Q: What does ML-r2SCAN give for osmium monosilicide (OsSi) (P2₁3) (T = 300 K)?
A: The lattice thermal conductivity (k_L) is 16.5 W/(m·K).

Task: estimate the ML-r²SCAN shifted to the HSE06 gap result for YRbS₂ (Pnma).
Answer: long-wavelength index of refraction 2.12

Task: estimate the ML-r2SCAN result for LaNi₃Ge₂ (P6₃/mmc).
Answer: bulk modulus B 123 GPa

Q: What does ML-r²SCAN+D4 give for NdGdCd₆Se₉ (R3̄m)?
A: The volume per atom is 25.6 Å³ per atom.

Q: What does ML-r2SCAN give for Sr2Pt3AgSn4 (P-4m2)?
A: The lightness (L*) is 82.3.

Q: What does ML-r²SCAN shifted to the HSE06 gap with spin–orbit coupling give for K₃IrF₆ (I4̄2m)?
A: The Abbe's number is 78.

Q: What does ML-r2SCAN give for La₂MgNi₄Ge₃ (P4̄m2)?
A: The average speed of sound is 2.59 km/s.

Task: estimate the ML-r2SCAN result for Ti₆Ni₂Sn (Immm).
Answer: Im ε_inter at ħω = 0.5 eV 72